Estimated by a model fitted to DFT

diamond-cubic Ge (Fd-3m), B on Ge's site next to interstitial Cr | estimated DFT-HSE06 | binding energy (positive if they attract) (between neutral defects): 1.15 eV